Estimates from a network trained on simulations for materials that may not exist (not first-principles results):

According to ML-r2SCAN and PBEsol+U, Y4In3GaTeSe3S6 (P1, #1) has a static dielectric constant ε0 of 21.